Predictions of a model fitted to DFT.

Q: What does ML-r2SCAN meta-GGA give for Tl3ThF7 (thallium thorium fluoride) in Cmcm, No. 63?
A: The r²SCAN bandgap excluding SOC is 3.41 eV.

Task: estimate the ML-r2SCAN meta-GGA result for ordered MgTe0.8S0.2 in Immm, No. 71.
Answer: r²SCAN bandgap excluding SOC 1.24 eV

Task: estimate the ML-r2SCAN meta-GGA result for NaSrYBr6 in P-31c.
Answer: r²SCAN bandgap excluding SOC 4.74 eV

Task: estimate the ML-r2SCAN meta-GGA result for SrScAgS2Se in Cmcm, No. 63.
Answer: r²SCAN bandgap excluding SOC 1.42 eV

Q: What does ML-r2SCAN meta-GGA give for AlHSe in P-6m2, No. 187?
A: The r²SCAN bandgap excluding SOC is 2.55 eV.

Q: What does ML-r2SCAN meta-GGA give for GaSiP in Imm2?
A: The r²SCAN bandgap excluding SOC is 1.27 eV.

Q: What does ML-r2SCAN meta-GGA give for BiLu7Te12 (bismuth lutetium telluride) in C2/m, No. 12?
A: The r²SCAN bandgap excluding SOC is 1.12 eV.

Q: What does ML-r2SCAN meta-GGA give for YBi3C2S2 in P3m1, No. 156?
A: The r²SCAN bandgap excluding SOC is 0.39 eV.

Q: What does ML-r2SCAN meta-GGA give for Cl3AsO6 in Cmc21?
A: The r²SCAN bandgap excluding SOC is 3.61 eV.

Q: What does ML-r2SCAN meta-GGA give for Zn3As2O8 in Cmce, No. 64?
A: The r²SCAN bandgap excluding SOC is 2.62 eV.

Q: What does ML-r2SCAN meta-GGA give for Rb2BeH4 (rubidium beryllium hydride) in Pnma, No. 62?
A: The r²SCAN bandgap excluding SOC is 5.20 eV.

Task: estimate the ML-r2SCAN meta-GGA result for Ge4W3Se12O in Cmm2, No. 35.
Answer: r²SCAN bandgap excluding SOC 0.89 eV

Q: What does ML-r2SCAN meta-GGA give for BaP2Se4 in Cc, No. 9?
A: The r²SCAN bandgap excluding SOC is 1.78 eV.

Q: What does ML-r2SCAN meta-GGA give for Ba4As6O19 in I23, No. 197?
A: The r²SCAN bandgap excluding SOC is 1.96 eV.

Q: What does ML-r2SCAN meta-GGA give for Li2PaPH4O8 in Pna2_1, No. 33?
A: The r²SCAN bandgap excluding SOC is 3.64 eV.

Task: estimate the ML-r2SCAN meta-GGA result for AlPH4Cl4 in Pnma, No. 62.
Answer: r²SCAN bandgap excluding SOC 6.03 eV

Q: What does ML-r2SCAN meta-GGA give for C6H12CuN4OS2 in Cc, No. 9?
A: The r²SCAN bandgap excluding SOC is 1.56 eV.

Q: What does ML-r2SCAN meta-GGA give for BaS2O7 in P-1?
A: The r²SCAN bandgap excluding SOC is 6.05 eV.

Q: What does ML-r2SCAN meta-GGA give for NaMg2(SeO3)2(OH) in Pnma, No. 62?
A: The r²SCAN bandgap excluding SOC is 5.11 eV.

Q: What does ML-r2SCAN meta-GGA give for K4PdAs2S8 in P-1, No. 2?
A: The r²SCAN bandgap excluding SOC is 1.83 eV.

Task: estimate the ML-r2SCAN meta-GGA result for Ag3Sc3SnSe8 (silver scandium tin selenide) in R-3m, No. 166.
Answer: r²SCAN bandgap excluding SOC 0.14 eV

Task: estimate the ML-r2SCAN meta-GGA result for Y2GeBr2 in R-3m, No. 166.
Answer: r²SCAN bandgap excluding SOC 0.36 eV

Q: What does ML-r2SCAN meta-GGA give for C16H13NO5 in P-1?
A: The r²SCAN bandgap excluding SOC is 2.34 eV.

Task: estimate the ML-r2SCAN meta-GGA result for CsGaZrSeS2 in Cmcm.
Answer: r²SCAN bandgap excluding SOC 0.52 eV